Crystal	Symmetry	System	Method	Remark	Result
WC-type MoP(10-10)/anti-Ruddlesden–Popper Ca4Bi2O(001) stack	-	-	ML-r²SCAN+rVV10 with HSE06 band edges	this method failed a lab check	Schottky barrier height for electrons 1.0 eV
Sn2Sb2Se5(10-12) surface	P-3m1, no. 164	from the bulk band edges	ML-HSE06	-	ionization potential 4.5 eV
Pu2C3-type Y2C3(110)/cubic La2Hf2O7(110) stack	-	-	ML-r²SCAN+rVV10 with HSE06 band edges	this method failed a lab check	Schottky barrier height for electrons 1.5 eV
amorphous Sr39Ge29Al22Ta10 oxide	-	-	an ML model of a learned potential	-	volumetric mass density 4.4 g/cm³
Pm-3m AuZn(111) on I41/a BaMoO4(101)	-	-	ML-r²SCAN+rVV10	this method failed a lab check	work of interfacial separation 0.7 J/m^2
MgTaIrMn intermetallic	F-43m, no. 216	-	ML-HSE06	-	estimated band-gap energy 0.0 eV
ordered Bi2Te0.5S2.5(110) surface	Cm, no. 8	-	an ML model of the study of adsorption in HSE06+D4 (starting from r²SCAN's structures)	-	ΔE_ads of H (HSE06-D4) 0.3 eV
cadmium aluminum oxide (CdAl4O7)	C2/c, no. 15	-	ML-r²SCAN and HSE06	-	optical permittivity ε_opt 2.8
glassy germanium-silicon-tellurium-selenium (40 at.% Ge, 10 at.% Si, 34 at.% Te and 16 at.% Se)	-	-	ML-r²SCAN+rVV10	a learned potential made the glass	volumetric mass density 4.9 g/cm³
glassy Ti-Sr-Nb-Si-O (cation ratio Ti:Sr:Nb:Si = 45:20:20:15)	-	-	ML-r²SCAN with HSE06's shift	a learned potential made the glass; this method failed a lab check	estimated Tauc band gap 4.3 eV
barium cobalt tantalum oxide (Ba4CoTaO8)	Cmmm, no. 65	-	ML-r²SCAN+U	-	effective mass of a hole (m*_h) 3.2 m₀
amorphous Zn53Se25Ga17Zr5 oxide	-	-	ML-r²SCAN+rVV10	a learned potential made the glass	elastic modulus 77 GPa